# Values estimated by a neural network for real and hypothetical materials

NiLa₄O₈ in No. 15 was studied in ML-r²SCAN+U, where its effective mass of electrons equals 3 m₀.

La₂CF₂ in No. 164 was studied in ML-r²SCAN, where its effective mass of electrons equals 0.6 m₀.

Within ML-r²SCAN+rVV10, C₅H₆AgClN₂O₄ in No. 2 is found to have an effective mass of electrons of 5 m₀.

NaGdAsPO7 in C2 was studied in ML-r²SCAN, where its effective mass of electrons equals 1.1 m₀.

Ti₂ON₂ in No. 5 was studied in ML-r²SCAN, where its effective mass of electrons equals 0.8 m₀.

Within ML-r²SCAN+rVV10, MnMg₂Te₃ in No. 9 is found to have an effective mass of electrons of 1.7 m₀.

SrAs₂ in No. 14 was studied in ML-r²SCAN+rVV10, where its effective mass of electrons equals 0.4 m₀.

AcLiTeO₅ in No. 15 was studied in ML-r²SCAN, where its effective mass of electrons equals 0.6 m₀.

Within ML-r²SCAN, over all directions, PtRbAsS₂ in No. 4 is found to have an effective mass of electrons of 0.9 m₀.

Within ML-r²SCAN+rVV10, ThCaBaSe₄ in No. 11 is found to have an effective mass of electrons of 0.7 m₀.

PdLa₄O₇ in No. 12 was studied in ML-r²SCAN, where its effective mass of electrons equals 0.6 m₀.

NpIn₂NaCl₆ in No. 12 was studied in ML-r²SCAN+rVV10, where its effective mass of electrons equals 2.2 m₀.

Within ML-r²SCAN, La₂Te₃O₁₂ in No. 164 is found to have an effective mass of electrons of 0.6 m₀.

Within ML-r²SCAN+rVV10, CaRb₃Cs₃Cl₈ in No. 166 is found to have an effective mass of electrons of 0.5 m₀.

Pb₂CaP₂ in No. 194 was studied in ML-r²SCAN+rVV10, where its effective mass of electrons equals 0.3 m₀.

C₂₈H₁₆Cd₂I₄O₈ in No. 156 was studied in ML-r²SCAN+rVV10, where its effective mass of electrons equals 4 m₀.

Within ML-r²SCAN, AgYK₂F₆ in No. 176 is found to have an effective mass of electrons of 0.7 m₀.

Ba₂Ge₂P₂S₁₁ in No. 147 was studied in ML-r²SCAN, where its effective mass of electrons equals 1.2 m₀.

Within ML-r²SCAN, C₁₄H₁₄N₂O in No. 2 is found to have an effective mass of electrons of 6 m₀.

Within ML-r²SCAN, CuYCaO₃ in No. 14 is found to have an effective mass of electrons of 1.0 m₀.

Zn₃Si₂SnO₉ in No. 1 was studied in ML-r²SCAN+rVV10, where its effective mass of electrons equals 0.4 m₀.

CaSrBaTeO₆ in No. 216 was studied in ML-r²SCAN, where its effective mass of electrons equals 0.5 m₀.

Within ML-r²SCAN+rVV10, S₃H₁₄FInCs₂O₆P₂ in No. 2 is found to have an effective mass of electrons of 0.6 m₀.

Within ML-r²SCAN+rVV10, ordered Rb₂Ge₀.₅Sn₀.₅S₃ in No. 8 is found to have an effective mass of electrons of 1.0 m₀.

SiTe₃P₈Se in No. 88 was studied in ML-r²SCAN, where its effective mass of electrons equals 0.9 m₀.

Within ML-r²SCAN+rVV10, Ba₃As₂S₈ in No. 164 is found to have an effective mass of electrons of 0.4 m₀.

Within ML-r²SCAN+rVV10, GaLaBa₂Se₅ in No. 36 is found to have an effective mass of electrons of 0.3 m₀.

Within ML-r²SCAN+rVV10, cesium hexachlorotechnetate in No. 225 is found to have an effective mass of electrons of 4 m₀.

C₇H₆BrN₃O in No. 2 was studied in ML-r²SCAN, where its effective mass of electrons equals 6 m₀.

MoRbK₂F₆ in No. 225 was studied in ML-r²SCAN+U, where its effective mass of electrons equals 0.5 m₀.

AuAsOSe in No. 4 was studied in ML-r²SCAN, where its effective mass of electrons equals 0.9 m₀.

Within ML-r²SCAN+rVV10, CsBS₄ in No. 130 is found to have an effective mass of electrons of 1.5 m₀.